A (011)-oriented surface of RhPd₃ZnGe₃ [Pm] was studied in ML-RPBE, where its E_ads(H) from RPBE equals -0.06 eV.

V(W) in Sr₃W₂O₉ [R3̄c] (growth conditions giving the lowest defect formation energy) was studied in ML-r2SCAN with HSE06 band edges (remark: further charges may be stable), where its defect formation energy at mid-gap equals 5.11 eV.